Surrogate-model predictions (not calculations).

* non-crystalline aluminum silicon yttrium oxynitride (Si/(Al+Si+Y) = 0.39, Y/(Al+Si+Y) = 0.15, N/(N+O) = 0.07): an ML model of a learned potential density (d) 3.06 g/cm³
* CsSr3Be3(BO3)3F4 (R3m), 300 K: ML-DFT (r2SCAN) lattice contribution to thermal conductivity in the isotopically pure limit 1.33 W/(m K)
* Cd2OS (Cm): ML-DFT (r2SCAN) electron band mass 0.128 m0
* SrBe2Si2O7 (Pmn2_1), O interstitial: ML-hybrid DFT (HSE06) (remark: further charges may be stable) (1+/0) charge transition level above the VBM 1.14 eV
* NiAu2Zn2 (C2/m): ML-DFT (r2SCAN) estimated E_g 0.00 eV
* Cu2HfSe3 (C2/m): ML-HSEsol estimated E_g 1.30 eV
* non-crystalline Sr0.65Si0.27Zr0.08O1.35: ML-r2SCAN+rVV10 (remark: a learned potential made the glass) mass per unit volume 4.16 g/cm³
* Ho2SrGeO6 (Pca21): ML-hybrid DFT (HSE06) electronic contribution to the dielectric constant 3.46
* UPt7Ag2 (C2/m), (100) face: ML-DFT (r2SCAN) sulfur adsorption energy calculated with the r²SCAN functional -1.19 eV
* Os(0001)/BaO(110) interface: ML-r2SCAN+rVV10 (remark: this method failed a lab check) W_sep 1.28 J/m^2
* ZrC(100)/single-layer WSSe (Se side down) contact: ML-r2SCAN+rVV10 W_ad (unrelaxed) 0.48 J/m^2
* ordered Na0.5Li0.5Fe9Si2O15 (C2): ML-r2SCAN+U formation energy from the elements -1.96 eV atom⁻¹
* TiAl(101)/Nb-terminated Nb2AlC(0001) interface: ML-r2SCAN+rVV10 (remark: this method failed a lab check) W_sep 4.37 J/m^2
* LaIn4Ag3Au2 (P6/mmm): ML-DFT (r2SCAN) bulk modulus 80 GPa
* In0.5Al0.125Ga0.375P–In0.1875Ga0.8125As0.5625Sb0.4375 heterointerface (substrate: GaAs(001)): ML-HSE06 with spin–orbit coupling (remark: this method failed a lab check) electron barrier from the first layer into the second layer -0.23 eV
* Sr2CaBi2 (Cmc2_1), Bi vacancy defect, growth conditions giving the lowest defect formation energy: ML-r2SCAN+rVV10 with HSE06 band edges (remark: further charges may be stable) formation energy for E_F in the middle of the band gap 1.44 eV
* V3Mo3Ru (P2_1/m), (010) face: ML-r2SCAN+rVV10 surface energy 3.25 J/m^2
* AgInO(SO4) (I4): ML-DFT (r2SCAN) estimated E_g 1.99 eV
* ordered BiTe0.5S2.5 (P2_1/m): ML-r2SCAN+D4 bulk modulus 22.3 GPa
* Sn6Ge5P5Pb6 (R3m), neutral P vacancy defect, in the phosphorus-rich limit: ML-r2SCAN+rVV10 energy of formation 1.20 eV
* ordered Rb0.5Na0.5CuCl2 (I222): ML-r2SCAN+rVV10 effective hole mass 1.62 m0
* TiSe/AlGaN2(0001) stack: ML-r2SCAN with HSE06 band edges (remark: this method failed a lab check) n-type Schottky barrier 0.73 eV
* amorphous Si70La30 oxynitride with 19% N: ML-hybrid DFT (HSE06) (remark: a learned potential made the glass) estimated bandgap with tail states 4.67 eV
* Rh(001)/WO3(−101) interface: ML-r2SCAN+rVV10 with HSE06 band edges n-type Schottky barrier 0.06 eV